ML estimates for possibly hypothetical materials.

When BaAuSeF (Cmme) (at 300 K) is calculated with ML-r²SCAN+rVV10, the isotopically pure lattice thermal conductivity is 1.76 W m-1 K-1.
When Al6ZnB2O13 (C2/m) (at 300 K) is calculated with ML-r2SCAN, the isotopically pure lattice thermal conductivity is 12.4 W m-1 K-1.
When Be2Sb2O7 (R-3m) is calculated with ML-r2SCAN, the mean κ_lat at 300 K with no phonon–isotope scattering (r2SCAN phonon BTE) is 25.1 W m-1 K-1.
We ran ML-r2SCAN on Cu4As4Br15F5 (Immm) (temperature: 300) and found that its mean κ_lat at 300 K with no phonon–isotope scattering (r2SCAN phonon BTE) is 0.35 W m-1 K-1.
When Pt2TiS6 (P-3m1) (at 300 K) is calculated with ML-r²SCAN+rVV10, the isotopically pure lattice thermal conductivity is 29.3 W m-1 K-1.
We ran ML-r2SCAN on AgMg2GaS4 (I-4) and found that its mean κ_lat at 300 K with no phonon–isotope scattering (r2SCAN phonon BTE) is 3.13 W m-1 K-1.
When RbVO2(TeO4)·H2O (P2_1/c) is calculated with ML-r2SCAN, the mean κ_lat at 300 K with no phonon–isotope scattering (r2SCAN phonon BTE) is 1.19 W m-1 K-1.
We ran ML-r2SCAN on BiRh3S6 (C2/m) (temperature: 300) and found that its mean κ_lat at 300 K with no phonon–isotope scattering (r2SCAN phonon BTE) is 6.0 W m-1 K-1.
We ran ML-r2SCAN on C6H12N2O8 (P2_1/c) (temperature: 300) and found that its mean κ_lat at 300 K with no phonon–isotope scattering (r2SCAN phonon BTE) is 1.75 W m-1 K-1.
When Y7NbV8O32 (I-4) is calculated with ML-r2SCAN, the mean κ_lat at 300 K with no phonon–isotope scattering (r2SCAN phonon BTE) is 3.9 W m-1 K-1.
We ran ML-r2SCAN on AsCuO2 (R-3m) (at 300 K) and found that its isotopically pure lattice thermal conductivity is 5.4 W m-1 K-1.
We ran ML-r2SCAN on InGd3N4 (Cm) and found that its mean κ_lat at 300 K with no phonon–isotope scattering (r2SCAN phonon BTE) is 17.7 W m-1 K-1.
We ran ML-r2SCAN on InGaCo2O6 (C2/c) and found that its mean κ_lat at 300 K with no phonon–isotope scattering (r2SCAN phonon BTE) is 11.1 W m-1 K-1.
We ran ML-r2SCAN on Sr2Al2GeO7 (P2_1) (at 300 K) and found that its isotopically pure lattice thermal conductivity is 3.7 W m-1 K-1.
We ran ML-r2SCAN on PbHfCO5 (P-1) (temperature: 300) and found that its mean κ_lat at 300 K with no phonon–isotope scattering (r2SCAN phonon BTE) is 1.43 W m-1 K-1.
When BaSr7Li4Cl4O16 (Imm2) (at 300 K) is calculated with ML-r²SCAN+U, the isotopically pure lattice thermal conductivity is 1.71 W m-1 K-1.
We ran ML-r2SCAN on BaLuAuSe3 (Cmcm) and found that its mean κ_lat at 300 K with no phonon–isotope scattering (r2SCAN phonon BTE) is 1.15 W m-1 K-1.
When LiGaTe2 (I-42d) (at 300 K) is calculated with ML-r²SCAN+rVV10, the isotopically pure lattice thermal conductivity is 6.0 W m-1 K-1.
We ran ML-r2SCAN on Ba2Mg2Zr7O18 (P-3) and found that its mean κ_lat at 300 K with no phonon–isotope scattering (r2SCAN phonon BTE) is 3.9 W m-1 K-1.
We ran ML-r²SCAN+U on MnV2NiF14 (R-3) (at 300 K) and found that its isotopically pure lattice thermal conductivity is 2.39 W m-1 K-1.
We ran ML-r²SCAN+rVV10 on LiAlTe2 (R-3) (temperature: 300) and found that its mean κ_lat at 300 K with no phonon–isotope scattering (r2SCAN phonon BTE) is 3.08 W m-1 K-1.
We ran ML-r²SCAN+U on Ga4AsP3O16 (P2_1/c) (at 300 K) and found that its isotopically pure lattice thermal conductivity is 4.0 W m-1 K-1.
When Ra6TmAc(GaO3)6 (R-3) (temperature: 300) is calculated with ML-r2SCAN, the mean κ_lat at 300 K with no phonon–isotope scattering (r2SCAN phonon BTE) is 1.10 W m-1 K-1.
When K4CdO3 (Immm) (at 300 K) is calculated with ML-r2SCAN, the isotopically pure lattice thermal conductivity is 1.54 W m-1 K-1.
We ran ML-r2SCAN on K2HVO4 (P2_1/c) (at 300 K) and found that its isotopically pure lattice thermal conductivity is 0.79 W m-1 K-1.
When PtSnSe (P213) is calculated with ML-r2SCAN, the mean κ_lat at 300 K with no phonon–isotope scattering (r2SCAN phonon BTE) is 10.3 W m-1 K-1.
When RhGeSe (Pca2_1) (at 300 K) is calculated with ML-r2SCAN, the isotopically pure lattice thermal conductivity is 12.5 W m-1 K-1.
We ran ML-r2SCAN on CdZn3P8 (C2) (at 300 K) and found that its isotopically pure lattice thermal conductivity is 6.8 W m-1 K-1.
When Tl2SrTe2 (P4/nmm) (at 300 K) is calculated with ML-r²SCAN+rVV10, the isotopically pure lattice thermal conductivity is 0.67 W m-1 K-1.
When NaZnGaS3 (Cm) is calculated with ML-r2SCAN, the mean κ_lat at 300 K with no phonon–isotope scattering (r2SCAN phonon BTE) is 5.4 W m-1 K-1.
We ran ML-r2SCAN on Ba2P2O5 (P2_1/c) and found that its mean κ_lat at 300 K with no phonon–isotope scattering (r2SCAN phonon BTE) is 1.35 W m-1 K-1.
We ran ML-r2SCAN on SrSn2MnS5 (I4/mcm) (at 300 K) and found that its isotopically pure lattice thermal conductivity is 0.76 W m-1 K-1.